{"formula": "C₂CuO₆Rh", "sg": "#148", "xc": "ML-DFT-r2SCAN", "formation energy per atom [eV atom⁻¹]": -1.10}
{"formula": "Mg4Ag3", "sg": "I4/mmm", "xc": "ML-DFT-r2SCAN", "formation energy per atom [eV atom⁻¹]": -0.16}
{"formula": "B₂LaO₆Rh", "sg": "#148", "xc": "ML-DFT-r2SCAN", "formation energy per atom [eV atom⁻¹]": -2.52}
{"formula": "B₂Co₅GaV₂", "sg": "#127", "xc": "ML-DFT-r2SCAN", "formation energy per atom [eV atom⁻¹]": -0.32}
{"formula": "S₂Te", "sg": "#3", "xc": "ML-r2SCAN+rVV10", "formation energy per atom [eV atom⁻¹]": 0.06}
{"formula": "B2MoW", "sg": "Ama2", "xc": "ML-DFT-r2SCAN", "formation energy per atom [eV atom⁻¹]": -0.41}
{"formula": "AgLiSe₃Sn₂", "sg": "#12", "xc": "ML-r2SCANh", "formation energy per atom [eV atom⁻¹]": -0.57}
{"formula": "H₁₁Mg₂P₂Si₂", "sg": "#99", "xc": "ML-DFT-r2SCAN", "formation energy per atom [eV atom⁻¹]": -0.11}